Surrogate-model predictions (not simulated directly)

We ran ML-r2SCAN on amorphous alumina with an AuTi metal gate (remark: a learned potential made the glass) and found that its unrelaxed W_sep is 1.98 J/m². We ran ML-r2SCAN on amorphous zirconia with a crystalline Ti3ZrN4 metal gate, interfacial oxygen 2 nm⁻² (remark: a learned potential made the glass) and found that its unrelaxed W_sep is 3.68 J/m². When amorphous silica with a Ru3Sc metal gate is calculated with ML-r2SCAN (remark: a learned potential made the glass), the unrelaxed W_sep is 2.12 J/m². When amorphous zirconia with a Mo3Ir metal gate is calculated with ML-r2SCAN (remark: a learned potential made the glass), the unrelaxed W_sep is 3.03 J/m².